Surrogate-model predictions (not first-principles results)

compound	symmetry	system	functional	remark	result
amorphous Ge₃₁As₁₄Sb₉Te₄₆ (at.%)	-	-	ML-r2SCAN	a learned potential made the glass	static k value 28.8
InGa₂S₃	#64	-	ML-r2SCAN	-	high-frequency dielectric constant ε∞ 6.21
MgGe2O3	Pnma	(010) surface	ML-r²SCAN+rVV10	-	surface energy per unit area 0.37 J/m^2
Mg₉Sc₃Al₃Cu	#111	-	ML-r2SCAN	-	predicted energy band gap 0.00 eV
Tm₂Ni₂Al	#71	-	ML-r2SCAN	-	bulk modulus B 105 GPa
body-centered tetragonal In(101) grown on orthorhombic YF₃(101)	-	-	ML-r²SCAN+rVV10	this method failed a lab check	W_sep 0.32 J/m^2
ZrSiSe₄	#141	Si vacancy	ML-r²SCAN with HSE06 band edges	further charges may be stable	acceptor level (0/-) above Ev 0.85 eV
ordered CdTe₀.₂₅Se₀.₂₅S₀.₅	#82	neutral Cd vacancy, μ_Cd at the Cd-rich limit	ML-r2SCAN	-	E_f 3.34 eV
MgSiN₂	#33	-	ML-r2SCAN	-	isotopically pure average lattice thermal conductivity at room temperature (r2SCAN, BTE) 61 W/mK
GaSb/InSb₀.₃₇₅P₀.₆₂₅ heterojunction grown on InP(001)	-	-	ML-HSE06 with spin–orbit coupling	this method failed a lab check	band offset CBM(InP₀.₆₂₅Sb₀.₃₇₅) − CBM(GaSb) -0.59 eV
amorphous Ge16Si8Se76	-	-	ML-HSE06	a learned potential made the glass	predicted band gap Eg excluding band-tail states 2.45 eV
Cu(001)–TiSi-terminated Mn5Si3-structured Ti₅Si₃(10−11) interface	-	-	ML-r²SCAN+rVV10	this method failed a lab check	W_sep 3.23 J/m^2